Surrogate-model predictions

film of TiAl(101) (P4/mmm) on Cu3Al(021) (Pmmn) by ML-r2SCAN+rVV10 → work per unit area to separate the interface into two free surfaces 3.32 J m-2
film of CoPt(101) (P4/mmm) on IrO2(100) (P4_2/mnm) by ML-r2SCAN+rVV10 → work per unit area to separate the interface into two free surfaces 2.83 J m-2
film of ScB12(110) (Fm-3m) on LaRh2(110) (Fd-3m) by ML-r2SCAN+rVV10 → work per unit area to separate the interface into two free surfaces 4.2 J m-2
film of HfMo2(110) (Fd-3m) on BaAgP(10-10) (P6_3/mmc) by ML-r2SCAN+rVV10 (remark: this method failed a lab check: work of separation) → work per unit area to separate the interface into two free surfaces 2.28 J m-2